These calculated values have been blurred a little, so none is exact

wurtzite AlN in P63mc, Ti on Al's site next to Zr on Al's site by approximate HSE06 → energy lowering upon pairing, Ti_Al(-1) + Zr_Al(0) → Ti_Al–Zr_Al(-1) 0.77 eV
HfZrO4 in Pc, Y in place of one Hf atom beside Ti substituting for Hf, an ordered alloy by approximate HSE06 → binding energy of the complex formed via Ti_Hf(0) + Y_Hf(0) → Ti_Hf–Y_Hf(0) 0.11 eV
alpha-Al2O3 in R-3c, Si on Al's site next to Si on Al's site by approximate HSE06 → binding energy evaluated at the valence band's top -0.88 eV
SiGe, ordered as zinc blende (the real alloy is random), P on the Ge site paired with a Sb_Si substitution by approximate HSE06 → binding energy of the 0 complex 0.42 eV